Values estimated by a neural network:

Crystal & Symmetry & Case & Method & Remark & Result \\
\hline
PrInN2 & P2/m & (001) surface & ML-r2SCAN & - & surface energy 0.98 J/m2 \\
junction between In0.1875Al0.8125As0.8125Sb0.1875 and Ga0.25In0.75As, coherently strained to (001)-oriented In0.1875Ga0.8125P & - & - & ML-HSE06 with spin–orbit coupling & this method failed a lab check & hole barrier from the first layer into the second -0.27 eV \\